# Estimates from a network trained on simulations for known or invented materials (not first-principles results)

| crystal | symmetry | method | result |
|---|---|---|---|
| MnCrAl2 intermetallic | Fm-3m | ML-r²SCAN, quasi-harmonic to first order | mean linear thermal expansion at 300 K by r2SCAN 13.2 10⁻⁶/K |
| CaFe2O4-type O4Sc2Sr | - | ML-r²SCAN | mean linear thermal expansion at 300 K 9.4 ppm/K |
| SbSc5Se5 | Cm | ML-r²SCAN, quasi-harmonic to first order | mean linear thermal expansion at 300 K by r2SCAN 12.4 10⁻⁶/K |
| vanadium boride VB2 | P63/mmc | ML-r²SCAN | mean linear thermal expansion at 300 K 5.5 ppm/K |
| zirconium tin oxide ZrSn3O8 | Pmmm | ML-r²SCAN, quasi-harmonic to first order | mean linear thermal expansion at 300 K by r2SCAN 3.3 10⁻⁶/K |
| Mg2B2O5 | P-1 | ML-r²SCAN, quasi-harmonic to first order | mean linear thermal expansion at 300 K by r2SCAN 8.6 10⁻⁶/K |
| tantalum nickel silicide TaNi3Si8 | Pm-3m | ML-r²SCAN, quasi-harmonic to first order | mean linear thermal expansion at 300 K by r2SCAN 8.3 10⁻⁶/K |
| gadolinium zinc oxide Gd2Zn2O5 | Pca21 | ML-r²SCAN, quasi-harmonic to first order | mean linear thermal expansion at 300 K by r2SCAN 7.4 10⁻⁶/K |
| aluminum tin oxide Al2Sn2O7 | C2/c | ML-r²SCAN | mean linear thermal expansion at 300 K 1.5 ppm/K |
| copper niobium nitride CuNb4N3 | P63/mmc | ML-r²SCAN, quasi-harmonic to first order | mean linear thermal expansion at 300 K by r2SCAN 6.9 10⁻⁶/K |
| Co2In2Si3 | Pmc21 | ML-r²SCAN, quasi-harmonic to first order | mean linear thermal expansion at 300 K by r2SCAN 11.7 10⁻⁶/K |
| AsO | I41md | ML-r²SCAN | mean linear thermal expansion at 300 K 17.6 ppm/K |
| O4STe | Cc | ML-r²SCAN, quasi-harmonic to first order | mean linear thermal expansion at 300 K by r2SCAN 17.7 10⁻⁶/K |
| CdGd8S24Si7Te3 | P-3 | ML-r²SCAN+rVV10, quasi-harmonic to first order | mean linear thermal expansion at 300 K by r2SCAN 10.1 10⁻⁶/K |
| schafarzikite-type CoO4Sb2 | - | ML-r²SCAN | mean linear thermal expansion at 300 K 9.2 ppm/K |
| Ta2NiSb2Rh | P-1 | ML-r²SCAN, quasi-harmonic to first order | mean linear thermal expansion at 300 K by r2SCAN 7.7 10⁻⁶/K |
| LaPt8 intermetallic | I4/mmm | ML-r²SCAN, quasi-harmonic to first order | mean linear thermal expansion at 300 K by r2SCAN 10.0 10⁻⁶/K |
| Cu3Ni intermetallic | Fm-3m | ML-r²SCAN | mean linear thermal expansion at 300 K 13.9 ppm/K |
| Mg4SiAg8Sn3S16 | Pmc21 | ML-r²SCAN | mean linear thermal expansion at 300 K 6.8 ppm/K |
| N17Sb4Ta7Tm2 | Cmcm | ML-r²SCAN, quasi-harmonic to first order | mean linear thermal expansion at 300 K by r2SCAN 6.6 10⁻⁶/K |
| Ga4C3 | R-3m | ML-r²SCAN | mean linear thermal expansion at 300 K 7.2 ppm/K |
| vanadium chromium silicide V4CrSi3 | R-3m | ML-r²SCAN, quasi-harmonic to first order | mean linear thermal expansion at 300 K by r2SCAN 8.3 10⁻⁶/K |
| Ti3NiAl8 | Pm-3m | ML-r²SCAN, quasi-harmonic to first order | mean linear thermal expansion at 300 K by r2SCAN 10.3 10⁻⁶/K |
| hafnium germanide Hf6Ge | Iba2 | ML-r²SCAN, quasi-harmonic to first order | mean linear thermal expansion at 300 K by r2SCAN 7.6 10⁻⁶/K |
| Mn3Pd5 intermetallic | Cmmm | ML-r²SCAN | mean linear thermal expansion at 300 K 13.1 ppm/K |
| tantalum gallium carbide Ta5Ga2C3 | R-3m | ML-r²SCAN, quasi-harmonic to first order | mean linear thermal expansion at 300 K by r2SCAN 6.4 10⁻⁶/K |
| Zr2MoZn intermetallic | P4/mmm | ML-r²SCAN, quasi-harmonic to first order | mean linear thermal expansion at 300 K by r2SCAN 8.6 10⁻⁶/K |
| Nb2In7Ge24C3N22 | Fm-3m | ML-r²SCAN | mean linear thermal expansion at 300 K 8.5 ppm/K |
| barium europium bismuth antimonide BaEu2BiSb2 | I41md | ML-r²SCAN, quasi-harmonic to first order | mean linear thermal expansion at 300 K by r2SCAN 14.8 10⁻⁶/K |
| MgHf3N4 | R-3m | ML-r²SCAN, quasi-harmonic to first order | mean linear thermal expansion at 300 K by r2SCAN 7.8 10⁻⁶/K |
| Co2TaPd intermetallic | P3m1 | ML-r²SCAN, quasi-harmonic to first order | mean linear thermal expansion at 300 K by r2SCAN 10.0 10⁻⁶/K |
| Ag3KLi12O16Si4 | I4/m | ML-r²SCAN, quasi-harmonic to first order | mean linear thermal expansion at 300 K by r2SCAN 15.4 10⁻⁶/K |